Within ML-r2SCAN meta-GGA, a neutral vacancy on the oxygen sublattice in TiLu₄Ge₃O₁₄ in R-3m is found to have a change of the net moment by a vacancy of -0.001 μB.

Within ML-r²SCAN+rVV10, a neutral O vacancy in KSbO2 in P-1 is found to have a change of the net moment by a vacancy of 0.000 μB.

A neutral vacancy on the oxygen sublattice in Ni₄Sb₂O₉ in Pbcn was studied in ML-r2SCAN meta-GGA, where its change of the net moment by a vacancy equals 0.002 μB.

A neutral vacancy on the oxygen sublattice in Ge₄SnO₁₀ in Pbca was studied in ML-r2SCAN meta-GGA, where its change of the net moment by a vacancy equals -0.001 μB.

A neutral vacancy on the nitrogen sublattice in Mg₃₆N₁₉ in Cm was studied in ML-r2SCAN meta-GGA, where its change of the net moment by a vacancy equals 0.005 μB.

A neutral vacancy on the selenium sublattice in AsSi₂Se in R-3m was studied in ML-HSE06 hybrid DFT, where its change of the net moment by a vacancy equals -0.001 μB.

Within ML-r²SCAN+rVV10, a neutral vacancy on the sulfur sublattice in Y₄PSe₂S in P2/m is found to have a change of the net moment by a vacancy of 0.001 μB.

Within ML-r2SCAN meta-GGA, a neutral vacancy on the sodium sublattice in SnPdNa in Pnma is found to have a change of the net moment by a vacancy of 0.002 μB.

Within ML-r²SCAN+U, a neutral vacancy on the oxygen sublattice in Ni₃TiLu₂Na₃O₁₀ in C2 is found to have a change of the net moment by a vacancy of 1.377 μB.

A neutral Ru vacancy in Nb2Fe3Ru in R-3m was studied in ML-r2SCAN meta-GGA, where its change of the net moment by a vacancy equals 0.021 μB.

A neutral vacancy on the palladium sublattice in Pd₂SeS in P-4m2 was studied in ML-r2SCAN meta-GGA, where its change of the net moment by a vacancy equals 0.002 μB.

Within ML-r2SCAN meta-GGA, a neutral C vacancy in Zr3CuC in Cmcm is found to have a change of the net moment by a vacancy of 0.002 μB.

A neutral vacancy on the cobalt sublattice in SnRh₄Co₄Hf₄P₃ in Cmmm was studied in ML-r2SCAN meta-GGA, where its change of the net moment by a vacancy equals 0.427 μB.

Within ML-r2SCAN meta-GGA, a neutral vacancy on the titanium sublattice in ZnRhTi in Pnma is found to have a change of the net moment by a vacancy of 0.003 μB.

A neutral vacancy on the selenium sublattice in Zr₆BaSe in P-1 was studied in ML-r2SCAN meta-GGA, where its change of the net moment by a vacancy equals 0.006 μB.

Within ML-HSE06 hybrid DFT, a neutral vacancy on the tellurium sublattice in ZnMg₃Te₄ in P-43m is found to have a change of the net moment by a vacancy of 0.001 μB.

Within ML-r2SCAN meta-GGA, a neutral vacancy on the selenium sublattice in Ta₂Se in P4/nmm is found to have a change of the net moment by a vacancy of 0.000 μB.

A neutral vacancy on the nitrogen sublattice in MnCoSrN₂ in P1 was studied in ML-r²SCAN+rVV10, where its change of the net moment by a vacancy equals 0.970 μB.

A neutral vacancy on the scandium sublattice in Cu₄PtSc in P-6m2 was studied in ML-r2SCAN meta-GGA, where its change of the net moment by a vacancy equals 0.002 μB.

A neutral vacancy on the oxygen sublattice in copper metasilicate (CuSiO₃) in Pmma was studied in ML-r2SCAN meta-GGA, where its change of the net moment by a vacancy equals 0.009 μB.

A neutral vacancy on the oxygen sublattice in MgLu₂O₄ in P-3m1 was studied in ML-r²SCAN+rVV10, where its change of the net moment by a vacancy equals 0.001 μB.

A neutral Pd vacancy in Pd3In2 in Pnma was studied in ML-r2SCAN meta-GGA, where its change of the net moment by a vacancy equals -0.002 μB.

A neutral vacancy on the gold sublattice in AuRhMg₂ in Fm-3m was studied in ML-r2SCAN meta-GGA, where its change of the net moment by a vacancy equals -0.002 μB.

A neutral C vacancy in Al5W7C14 in Cmcm was studied in ML-r2SCAN meta-GGA, where its change of the net moment by a vacancy equals 0.003 μB.

Within ML-r2SCAN meta-GGA, a neutral vacancy on the nitrogen sublattice in Nb₂MnN₃ in Cm is found to have a change of the net moment by a vacancy of 0.035 μB.

A neutral S vacancy in Y2BeS4 in Fd-3m was studied in ML-r2SCAN meta-GGA, where its change of the net moment by a vacancy equals 0.004 μB.

Within ML-HSE06 hybrid DFT, a neutral vacancy on the oxygen sublattice in VCsTeO₆ in P312 is found to have a change of the net moment by a vacancy of 0.004 μB.

Within ML-r2SCAN meta-GGA, a neutral vacancy on the platinum sublattice in In₄Pd₃Pt₂ in Pnma is found to have a change of the net moment by a vacancy of -0.002 μB.

Within ML-r2SCAN meta-GGA, a neutral O vacancy in Y2Hf2O7 in Fd-3m is found to have a change of the net moment by a vacancy of 0.002 μB.

Within ML-r2SCAN meta-GGA, a neutral vacancy on the oxygen sublattice in HBiMo₂O₈ in P2/c is found to have a change of the net moment by a vacancy of 0.007 μB.

A neutral vacancy on the selenium sublattice in PdRb₂Se₂ in Immm was studied in ML-r²SCAN+rVV10, where its change of the net moment by a vacancy equals -0.001 μB.

Within ML-r2SCAN meta-GGA, a neutral vacancy on the carbon sublattice in TiZr₂C₂ in C2/c is found to have a change of the net moment by a vacancy of -0.001 μB.